Surrogate-model predictions

I4₁md NbAs(001)/P2₁/c Pd₇Se₂(001) stack by surrogate r2SCAN+rVV10 -> work of separation W_sep 3.8 J/m^2
Pm-3m SmRh(110)/I4/mmm Pt₂Si(101) stack by surrogate r2SCAN+rVV10 -> work of separation W_sep 3 J/m^2
Immm V₃B₄(001)/Im-3m V(111) stack by surrogate r2SCAN+rVV10 -> work of separation W_sep 5.9 J/m^2
Fm-3m Al(110)/P3₁21 Te(10-10) stack by surrogate r2SCAN+rVV10 (remark: this method failed a lab check: work of separation) -> work of separation W_sep 0.9 J/m^2
Pnnm PtO₂(100)/Pnma Bi₂S₃(100) stack by surrogate r2SCAN+rVV10 -> work of separation W_sep 1.3 J/m^2
Pm-3m HfRu(111)/I4/mmm Rb₂HgO₂(101) stack by surrogate r2SCAN+rVV10 (remark: this method failed a lab check: work of separation) -> work of separation W_sep 2 J/m^2
I4₁md NbP(001)/Pnma Sr₃GeO(010) stack by surrogate r2SCAN+rVV10 (remark: this method failed a lab check: work of separation) -> work of separation W_sep 1.5 J/m^2
R-3m Ca2PI(0001) on P42/nmc HfO2(001) by surrogate r2SCAN+rVV10 -> work of separation W_sep 0.2 J/m^2
Pm-3m PrMg(110) on P63/mmc Ti2InN(10-10) by surrogate r2SCAN+rVV10 -> work of separation W_sep 1.7 J/m^2
Fm-3m Rh2P(110) on Pnma SrSnO3(001) by surrogate r2SCAN+rVV10 (remark: this method failed a lab check: work of separation) -> work of separation W_sep 1.6 J/m^2
P6₃/mcm Zr₅Si₃(10-10)/R32 Ni₃S₂(10-11) stack by surrogate r2SCAN+rVV10 -> work of separation W_sep 3.3 J/m^2
C2/m Hf₂Te(100)/I4/mmm NbGa₃(112) stack by surrogate r2SCAN+rVV10 -> work of separation W_sep 2.2 J/m^2